Surrogate-model predictions for materials that may not exist (not simulated directly).

We ran ML-HSE06+D3 on CeGeTe₃ (P2₁/c) and found that its estimated band-gap energy is 1.25 eV. We ran ML-HSE06 on TiVP (P2₁/m) and found that its estimated band-gap energy is 0.00 eV. We ran ML-GW (G₀W₀@HSE06) on BaNb₂O₃(AsO₄)₂ (R3̄m) and found that its estimated band-gap energy is 4.89 eV. We ran ML-HSE06 on Sr₄As₂O (P2₁/m) and found that its estimated band-gap energy is 1.37 eV. When Os3GaAlGe3 (P-4) is calculated with ML-HSE06, the estimated band-gap energy is 1.17 eV. We ran ML-DD-r2SCANH with spin-orbit coupling on Al2TeO6 (P-31m) and found that its estimated band-gap energy is 5.67 eV. We ran ML-HSE06 on I₅H₁₂ClNO (P2₁/c) and found that its estimated band-gap energy is 2.73 eV. We ran ML-HSE06 on K₂CdSnO₄ (C2) and found that its estimated band-gap energy is 3.11 eV. We ran ML-HSE06 on Sn2Nb2O5 (Pmn21) and found that its estimated band-gap energy is 0.00 eV. When Dy₃Ga₂Sn₃ (P6̄2m) is calculated with ML-HSE06 (remark: 4f levels left out), the estimated band-gap energy is 0.00 eV. We ran ML-HSE06 on Cs2Zr2MnZnF14 (Cmcm) and found that its estimated band-gap energy is 5.66 eV. When Rb₄VOs₂Br₁₂ (P6₃/mmc) is calculated with ML-HSE06, the estimated band-gap energy is 1.25 eV. When CsCuTiSe₃ (P2₁/m) is calculated with ML-HSE06, the estimated band-gap energy is 0.78 eV. When ZnBe₃Se₄ (P6₃mc) is calculated with ML-HSE06, the estimated band-gap energy is 3.79 eV. We ran ML-HSE06+D3 on MgRuN₂ (P6₃/mmc) and found that its estimated band-gap energy is 0.06 eV. We ran ML-HSE06 on CsBiO₂ (Cmce) and found that its estimated band-gap energy is 3.50 eV.